At the ML-r2SCAN + spin-orbit coupling level, Ca$_3$WN$_4$ (space group C2/c) shows a spin splitting of the valence band of 0.00 meV.
At the ML-r2SCAN with HSE06 band edges level, a silicon monovacancy in AuPtSiN$_3$ (space group Cm) (under the most favorable growth conditions for the defect) (remark: further charges may be stable) shows an energy of formation for net charge -1 with the electron chemical potential at the VBM of 6.25 eV.
At the ML-r²SCAN level, MnNiGe (space group P6$_3$/mmc) shows a ratio of bulk modulus to shear modulus of 2.20.
At the ML-r²SCAN level, SrAlCr$_3$CuAg$_3$ (space group R3m) shows an optical absorption per unit volume of a small spherical particle in water between 700 and 1350 nm of 5.06 μm²/μm³.